Machine-learning estimates, not calculations

I4/mmm In(001)/P2_13 RhSi(111) junction by surrogate r2SCAN+rVV10 → work of separation 2.57 J/m2
Fd-3m ZnCr2O4(100)/P-4m2 AlInP2(100) [zincblende (110)] junction by surrogate r2SCAN+rVV10 → work of separation 2.09 J/m2
Pnma IrGe(101)/Fm-3m Ni(100) junction by surrogate r2SCAN+rVV10 → work of separation 3.91 J/m2
Pm-3m YB6(111)/P6_3/mmc Zr3Al3C5(0001) junction by surrogate r2SCAN+rVV10 → work of separation 2.16 J/m2
C2/m Ga2O3(100) on Fddd SrN6(001) by surrogate r2SCAN+rVV10 → work of separation 0.51 J/m2
Pm-3n Nb3Ge(111) on Fm-3m Al(111) by surrogate r2SCAN+rVV10 → work of separation 3.33 J/m2
I4_1/amd Sn(110)/Fm-3m Ac(111) junction by surrogate r2SCAN+rVV10 → work of separation 2.05 J/m2
Im-3m W(111)/P4/nmm TaMoN(001) junction by surrogate r2SCAN+rVV10 → work of separation 2.68 J/m2
Fd-3m ZrW2(110)/Fm-3m Cu(110) junction by surrogate r2SCAN+rVV10 → work of separation 4.3 J/m2
Al3Sc(111)/Ti5Si3(10−10) by surrogate r2SCAN+rVV10 (remark: this method has passed no lab check, and failed one on pairs that react) → work of separation 2.75 J/m2
P-3m1 Zr5Te6(11-20) on Pnma YAlO3(001) by surrogate r2SCAN+rVV10 (remark: this method failed a lab check: work of separation) → work of separation 1.22 J/m2
P4/mbm Nb3Si2(100)/Fd-3m MgCu2(100) junction by surrogate r2SCAN+rVV10 → work of separation 3.68 J/m2
Fm-3m NaCl(110) on C2/c Y2MoO6(010) by surrogate r2SCAN+rVV10 → work of separation 0.68 J/m2
P2_1/m Nb2Se3(10-1)/Fm-3m Co2MnGe(110) junction by surrogate r2SCAN+rVV10 → work of separation 1.39 J/m2
CuAu(101)/S-terminated Ti2SC(0001) by surrogate r2SCAN+rVV10 (remark: this method has passed no lab check, and failed one on pairs that react) → work of separation 1.46 J/m2
C2/c Cu6Sn5(100) on F-43m NbFeSb(110) by surrogate r2SCAN+rVV10 (remark: this method failed a lab check: work of separation) → work of separation 2.31 J/m2
P4/mmm NbIr(101)/Pbca ZnAs(010) junction by surrogate r2SCAN+rVV10 (remark: this method failed a lab check: work of separation) → work of separation 2.68 J/m2
Pm-3m SrHg(110)/Pm-3m PaIr3(100) junction by surrogate r2SCAN+rVV10 → work of separation 2.96 J/m2
Pa-3 FeS2(100)/I-4 ZnAl2Se4(100) junction by surrogate r2SCAN+rVV10 → work of separation 0.54 J/m2
P-6m2 WC(11-20)/Fm-3m SrCl2(110) junction by surrogate r2SCAN+rVV10 (remark: this method failed a lab check: work of separation) → work of separation 1.08 J/m2
Nb(110) on HfSi(111) (FeB structure) by surrogate r2SCAN+rVV10 (remark: this method has passed no lab check, and failed one on pairs that react) → work of separation 3.65 J/m2
Fm-3m TiN(100)/R-3m RbSmO2(0001) junction by surrogate r2SCAN+rVV10 (remark: this method failed a lab check: work of separation) → work of separation 0.26 J/m2
P6/mmm LaGa2(10-12)/P-4m2 CdZnTe2(001) [zincblende (100)] junction by surrogate r2SCAN+rVV10 (remark: this method failed a lab check: work of separation) → work of separation 1.55 J/m2
Pnma IrSi(101)/Im-3m Ta(100) junction by surrogate r2SCAN+rVV10 → work of separation 4.59 J/m2